{"formula": "Y₃AlPo₆", "sg": "Cmc2₁", "case": "Va_Al, under the most favorable growth conditions for the defect", "xc": "ML-r2SCAN with HSE06 band edges", "remark": "further charges may be stable", "formation energy with Fermi level in mid gap [eV]": 0.9}
{"formula": "PdS₂ monolayer/Ta(110)", "xc": "ML-r2SCAN+rVV10", "unrelaxed work of separation [J/m²]": 6.4}
{"formula": "YFe₂Si₃ (101̄1)", "sg": "P3̄m1", "xc": "ML-r²SCAN", "work function [eV]": 3.9}
{"formula": "CsRb3Re2As6O24", "sg": "Pm", "case": "(112) surface", "xc": "ML-r²SCAN", "surface energy [J/m2]": 0.3}
{"formula": "ZnCrO4", "sg": "C2/m", "xc": "ML-r²SCAN", "bulk modulus [GPa]": 89}
{"formula": "W(110) deposited on TiO2-ended SrTiO₃(001) (cubic perovskite type)", "xc": "ML-r2SCAN+rVV10 with HSE06 band edges", "electron barrier [eV]": 0.2}
{"formula": "TlTi₂O₂ (001)", "sg": "I4/mmm", "xc": "ML-r²SCAN", "surface energy [J/m2]": 0.8}
{"formula": "Sb₂Te₃ monolayer/CoSi₂(111)", "xc": "ML-r2SCAN+rVV10", "unrelaxed work of separation [J/m²]": 0.7}
{"formula": "amorphous lutetium zinc silicon indium oxide (Zn/(Lu+Zn+Si+In) = 0.26, Si/(Lu+Zn+Si+In) = 0.13, In/(Lu+Zn+Si+In) = 0.11)", "xc": "ML-r2SCAN+rVV10", "remark": "a learned potential made the glass", "formation energy [eV/atom]": -2.9}
{"formula": "Ca₂FeCrO₅ (100)", "sg": "Ima2", "xc": "ML-r²SCAN", "ionization energy [eV]": 4.3}
{"formula": "Ti5ZnNi9As6N2", "sg": "I4/mcm", "xc": "ML-r²SCAN", "formation energy [eV/atom]": -0.7}
{"formula": "K₉Rb₂NaHf₂P₄O₂₄", "sg": "C2", "xc": "ML-r2SCAN and HSE06", "electronic permittivity": 2.4}
{"formula": "LaSbO4", "sg": "P3121", "case": "interstitial La, in the growth that favours it most", "xc": "ML-r2SCAN with HSE06 band edges", "remark": "further charges may be stable", "formation energy with Fermi level in mid gap [eV]": 2.5}
{"formula": "hexagonal close-packed W", "case": "Co at infinite dilution", "xc": "ML-r²SCAN", "heat of solution from its element [eV]": 1.0}
{"formula": "YNbPd2Se5", "sg": "C2", "xc": "ML-r2SCAN+rVV10", "formation energy [eV/atom]": -1.0}
{"formula": "thallium in tungsten at 550 K", "xc": "ML-r²SCAN", "free energy of segregation to grain boundaries [eV]": -1.9}
{"formula": "CaCu₂Zn₉ (101)", "sg": "I4₁/amd", "xc": "ML-r²SCAN", "surface energy [J/m2]": 1.2}
{"formula": "Mg8IrGe2", "sg": "C2/m", "case": "(20-1) surface", "xc": "ML-r²SCAN", "surface energy [J/m2]": 0.8}
{"formula": "Ir(001) deposited on Li₃PO₄(110) (lithiophosphate type)", "xc": "ML-r2SCAN+rVV10 with HSE06 band edges", "electron barrier [eV]": 4.9}
{"formula": "amorphous aluminum niobium oxide (Nb/(Al+Nb) = 0.32)", "xc": "ML-r2SCAN+rVV10", "remark": "a learned potential made the glass", "Young's modulus [GPa]": 128}
{"formula": "ScH2 on Ge(001)", "xc": "ML-r2SCAN with HSE06 band edges", "remark": "this method failed a lab check", "electron barrier [eV]": 0.4}
{"formula": "Ba₂PbBiO₆ (100)", "sg": "C2/m", "xc": "ML-r²SCAN", "work function [eV]": 4.4}
{"formula": "Cs₂Fe₃AgPb₄ (011)", "sg": "C222", "xc": "ML-r²SCAN", "work function [eV]": 3.0}
{"formula": "NiAl(110) on Ta3N5(110) (pseudobrookite structure)", "xc": "ML-r2SCAN+rVV10", "remark": "this method failed a lab check", "work of separation [J/m²]": 1.5}
{"formula": "minrecordite CaZn(CO₃)₂", "case": "Hᵢ, under the most favorable growth conditions for the defect", "xc": "ML-r2SCAN with HSE06 band edges", "remark": "further charges may be stable", "formation energy with Fermi level in mid gap [eV]": 1.8}
{"formula": "AlGaAs (12.5% Al)/ZnSeTe (6.25% Te) heterostructure grown on Ge(110)", "xc": "ML-HSE06 + spin-orbit coupling", "remark": "this method failed a lab check", "electron barrier from the first layer into the second [eV]": 0.0}
{"formula": "InCu₂O₃", "sg": "P2₁/m", "xc": "ML-r2SCAN+U+rVV10", "shear modulus [GPa]": 37}
{"formula": "Al₃Sc(111) deposited on HfO₂(101) (tetragonal zirconia structure)", "xc": "ML-r2SCAN+rVV10 with HSE06 band edges", "electron barrier [eV]": 1.9}
{"formula": "a-S-Si-Se (25 at.% Si and 18 at.% Se, balance S)", "xc": "ML-HSE06", "remark": "a learned potential made the glass", "predicted gap without tail states [eV]": 3.4}
{"formula": "Ca₂LaInO₅", "sg": "Cmc2₁", "xc": "ML-r²SCAN", "bulk modulus [GPa]": 101}
{"formula": "Cs₂CrF₅", "sg": "Immm", "xc": "ML-r2SCAN+U", "remark": "without LO-TO splitting", "highest zone-center phonon frequency [cm-1]": 555}
{"formula": "Ge₃Sb₂Se₉", "sg": "Amm2", "xc": "ML-r2SCAN+D4", "predicted band gap [eV]": 1.4}